Surrogate-model predictions for materials that may not exist (not calculations).

[ML-r²SCAN+rVV10 with HSE06 band edges] F-43m ZnTe(110) on Pnma LaBO3(101): valence band step from LaBO3 to ZnTe = 2.56 eV
[ML-r²SCAN] Pd3Y/ZrO2 gate stack (remark: a learned potential made the glass): W_sep (unrelaxed) = 2.37 J m⁻²
[ML-r²SCAN] YCu (Cmcm), Cu and Y on each other's sites, charge: 0: formation energy of a close antisite pair = 2.95 eV
[ML-r²SCAN+rVV10] sulvanite-type copper vanadium selenide: effective mass of holes = 0.70 m_0